Estimates, from a fitted model

Columns: ML-estimated E_g^dir [eV]; ML-estimated band-gap energy [electronvolts]; ML-estimated polycrystalline bulk modulus [GPa]; ML-estimated thermal conductivity λ [W/(m K)]
AlP₃N₃Br₃I₆ = 2.70 2.55 12.7 1.1
Ti₅H₉PtI₂N₃ = 1.36 1.04 43.0 2.1
Sr₃Bi₂.₃Sn₀.₇Se₈ = 1.25 0.71 42.3 0.47
Hg₀.₈Co₀.₂Te = 0.28 0.36 42.7 0.64
NdLaO3 = 5.87 5.06 132 2.2
AlHoSrSe₃ = 2.27 2.01 45.4 1.2
HgBi4S7 = 1.25 1.12 42.7 0.71
PbCl = 2.21 1.69 26.6 8